Properties predicted by machine learning for real and hypothetical materials.

crystal & symmetry & system & theory & remark & result \\
\hline
CsAgCdTe₂ & Cmme, orthorhombic & - & ML-HSE06 & - & predicted band gap 2.4 eV \\
LaAl₃S₆ & P2₁/m, monoclinic & - & ML-r2SCAN & - & hole mass 1.1 m_e \\
2L-LuSe₃ & - & - & ML-r²SCAN+rVV10 & this method failed a lab check & work of separation 0.39 J/m² \\
GaGe₂Bi₂SbTe₉ & P1̄, triclinic & neutral point defect V_Sb, at the Sb-rich extreme & ML-r²SCAN+rVV10 & - & defect formation energy 1.4 eV \\
Li₂TaNbO₆ & R3, rhombohedral & point defect Ti_Nb & an ML model of the study of a defect (r²SCAN, against HSE06's band edges, with one trapped carrier's self-interaction removed) & further charges may be stable & defect's formation energy in mid-gap, under the growth that favours it -0.1 eV \\
Ta₂VO₇ & Cmmm, orthorhombic & - & ML-HSE06 & - & predicted band gap 2.5 eV \\
Si₂Mn₃Co & R3̄m, rhombohedral & (101̄7)-oriented surface & ML-r2SCAN & - & surface energy 1.8 J/m2 \\
Al & Fm3̄m, cubic & dilute Nb impurity & ML-r2SCAN & - & heat of solution from its element -1.1 eV \\
C₁₇H₁₅N₇O & P1̄, triclinic & (1̄ 1 1)-oriented surface & ML-r²SCAN+rVV10 & - & ionization energy 5.6 eV \\
Ta7WSi16 & I4/mmm & - & ML-r2SCAN & - & shear modulus 167 GPa \\
Mg₃MnO₄ & Pmmm, orthorhombic & - & ML-r²SCAN+U & - & energy of formation -2.8 eV/atom \\
amorphous P32B26Y21Si21 oxide & - & - & ML-r²SCAN+rVV10 & a learned potential made the glass & formation energy -2.9 eV/atom \\